P$_{4}$W$_{3}$ (R$\bar{3}$m) by ML-r²SCAN -> ΔE$_{f}$ -0.30 eV atom⁻¹
AlZnNa$_{2}$Ge$_{4}$ (Cc) by ML-r²SCAN -> ΔE$_{f}$ -0.12 eV atom⁻¹
Co(0001) on LiCl(001) (rock salt structure) by ML-r²SCAN+rVV10 with HSE06 band edges -> n-type Schottky barrier height 3.90 eV
CaZn$_{2}$P$_{2}$(0001)/SiC$_{2}$N$_{4}$(100) stack by ML-r²SCAN+rVV10 with HSE06 band edges -> VBM of CaZn$_{2}$P$_{2}$ relative to SiC$_{2}$N$_{4}$ 2.01 eV
crystalline V$_{3}$Ru/zirconia, interfacial oxygen 2 nm⁻² by ML-r²SCAN (remark: a learned potential made the glass) -> unrelaxed work of separation 3.62 J/m^2
Ru alloyed with N (T = 650 K) by ML-r²SCAN -> Gibbs free energy of grain boundary segregation -1.13 eV
indium(101)/rock salt-structured strontium oxide (001) stack by ML-r²SCAN+rVV10 with HSE06 band edges -> n-type Schottky barrier height 1.78 eV
Hf$_{4}$ZnBa$_{3}$O$_{12}$ (Im$\bar{3}$m) by ML-r²SCAN (remark: without LO-TO splitting) -> maximum zone-center phonon frequency (no LO-TO splitting) 778 1/cm
AlBe$_{2}$SbTe$_{2}$ (Cmc2$_{1}$) by ML-r²SCAN+rVV10 -> predicted electronic band gap 1.86 eV
crystalline VAlC$_{2}$/alumina, interfacial oxygen 2 nm⁻² by ML-r²SCAN (remark: a learned potential made the glass) -> unrelaxed work of separation 2.70 J/m^2
Rh$_{6}$MnMo$_{5}$ (Cmmm) by ML-r²SCAN -> intrinsic resistivity at 300 K 19.7 micro-ohm cm
BaCr on amorphous HfO2 by ML-r²SCAN (remark: a learned potential made the glass; this method failed a lab check) -> WF_eff 3.29 eV